{"formula": "AlZr2Ir", "sg": "I-42m", "xc": "ML-r²SCAN", "modulus of rigidity (G) [GPa]": 47.8}
{"formula": "ML α-In2Se3 (octahedral In down) contacted by Al(110)", "xc": "ML-r²SCAN+rVV10", "rigid work of separation [J/m^2]": 1.70}
{"formula": "BeRaSn2P4", "sg": "I-4", "xc": "ML-r²SCAN", "clamped-ion permittivity ε_∞ computed with the r2SCAN functional": 10.4}
{"formula": "a-ZrO2 with a crystalline Pt3Ru metal gate, interfacial oxygen 7 nm⁻²", "xc": "ML-r²SCAN", "remark": "a learned potential made the glass; this method failed a lab check", "effective workfunction Φ_eff [eV]": 6.08}
{"formula": "orthorhombic InYO3", "case": "absolute temperature 300 K", "xc": "ML-r²SCAN", "lattice thermal conductivity κ_l in the absence of isotopic disorder [W m-1 K-1]": 2.45}
{"formula": "Pt3Sn on top of AlP(001)", "xc": "ML-r²SCAN", "interfacial energy per unit area (γ_int) [J/m^2]": -0.02}
{"formula": "I41md NbP(001) on P63/mmc LaSeF(0001)", "xc": "ML-r²SCAN+rVV10 with HSE06 band edges", "remark": "this method failed a lab check", "Schottky barrier height for electrons [eV]": 0.03}
{"formula": "ScAs (scandium monoarsenide)", "sg": "#194", "case": "(20-21)-oriented surface", "xc": "ML-r²SCAN", "work function [eV]": 3.99}